ML estimates for known or invented materials (not calculations)

compound & symmetry & functional & birefringence at long wavelengths \\
\hline
Ac1 B2 O6 Y1 & R-3, No. 148 & ML-r²SCAN shifted to the HSE06 gap & 0.060 \\
B4 H2 N4 O7 Si4 & C2, No. 5 & ML-r²SCAN shifted to the HSE06 gap & 0.077 \\
GaZrNbO6 & P321 & ML-r²SCAN shifted to the HSE06 gap & 0.074 \\
Cl6 Cu2 K2 Pb1 & C2/m, No. 12 & ML-r²SCAN shifted to the HSE06 gap + spin-orbit coupling & 0.123 \\
K2Ni7Mo2WO17 & P212121 & ML-r²SCAN+U shifted to the HSE06 gap & 0.028 \\
Cs3Mg2Cu2H9 & C2 & ML-r²SCAN shifted to the HSE06 gap & 0.044 \\
Ag2SrCl2F2 & Cmce & ML-r²SCAN shifted to the HSE06 gap & 0.036 \\
C14H6Br4O7 & P21 & ML-r²SCAN+rVV10 shifted to the HSE06 gap & 0.255 \\
Co1 F6 Nb1 & I4/mmm, No. 139 & ML-r²SCAN+U shifted to the HSE06 gap & 0.0139 \\
Br6 In1 K3 & P21/c, No. 14 & ML-r²SCAN+rVV10 shifted to the HSE06 gap & 0.0056 \\
Y2NiTiO6 & R-3 & ML-r²SCAN+U shifted to the HSE06 gap & 0.078 \\
Be1 O8 Si3 Sr1 & P-1, No. 2 & ML-r²SCAN shifted to the HSE06 gap & 0.0125 \\
Bi1 I5 O16 W4 & C2/c, No. 15 & ML-r²SCAN shifted to the HSE06 gap & 0.30 \\
H17C11BrN2 & P1, No. 1 & ML-r²SCAN shifted to the HSE06 gap & 0.138 \\
F2 Po1 Ra2 & I4/mmm, No. 139 & ML-r²SCAN+rVV10 shifted to the HSE06 gap & 0.092 \\
Br1 C1 N2 Tl1 & P21/m, No. 11 & ML-r²SCAN shifted to the HSE06 gap & 0.57 \\